Estimated by a model fitted to DFT

Compound  Case  Theory  Remark  Result
rutile TiO2  S on O's site next to interstitial Li  estimated HSE06  shallow levels aren't counted  energy of the +7/+5 transition below the conduction band bottom 2.27 eV
wurtzite AlN  silicon atom occupying an aluminum site beside arsenic on the nitrogen site  ML-HSE06  shallow levels aren't counted  transition level below conduction band (+3/+2) 5.53 eV